Throughout this document, values are a machine-learned model's estimates of what the named functional would produce, not calculations or measurements. Some random noise has been added.

The estimated r2SCAN result for the relaxed separation energy per unit area of the interface between Pt(111) and Al2O3(11-20) (corundum structure) containing 2.8 atoms/nm² of F (remark: not checked against measurements) is 1.06 J/m2.
With the estimated r2SCAN functional, the separation energy per unit area (after relaxation, impurity kept on the side that minimizes the energy) for the Sn(100)/lithium niobate-type LiNbO3(11-20) junction incorporating an amount of C equivalent to 1/2 ML (remark: not checked against measurements) works out to about 0.25 J/m2.
At the estimated r2SCAN+rVV10 level, the relaxed film-substrate work of separation for In(101) on Al-ended aluminium diboride-type AlB2(0001) with Cl at an areal density of 12.9 nm^-2 trapped beneath the film (remark: this method has passed no lab check, and failed one on pairs that react) is 0.3 J/m2.
Within the estimated r2SCAN approximation, the relaxed work of adhesion for an interface holding Cr at a coverage of 2/3 ML between Pt(111) and RuO2(100) (rutile structure) (remark: not checked against measurements) takes the value about 2.5 J/m².
For the work of adhesion (energy per area to part the interface into relaxed surfaces, leaving the impurity where the energy is lower) for Cu(001) on CrB-type TaB(111) with 4.3e14 Mn atoms per square centimetre between them (remark: this method has passed no lab check, and failed one on pairs that react), the estimated r2SCAN+rVV10 value is about 4.08 J/m².
The value we adopt for the estimated r2SCAN work of separation (relaxed separated slabs minus the joined interface, per unit area, with the impurity on its preferred side) of an overlayer of Au(001) on IrO2(110) (rutile structure) with an amount of B equivalent to 0.89 ML at the buried interface (remark: not checked against measurements) is 1.5 J/m2.
Density functional theory with estimated r2SCAN puts the work of adhesion (energy per area to part the interface into relaxed surfaces, leaving the impurity where the energy is lower) for TiN(001) deposited over S at 7.8 atoms per nm² on Hf-ended aluminium diboride-type HfB2(0001) (remark: not checked against measurements) at 0.99 J/m2.
Estimated r2SCAN+rVV10 puts the relaxed work of separation for the interface between Al3Sc(111) and rock salt-type ZrC(001) containing Zr at an areal density of 8.3 nm^-2 (remark: this method has passed no lab check, and failed one on pairs that react) at about 2.9 J/m2.
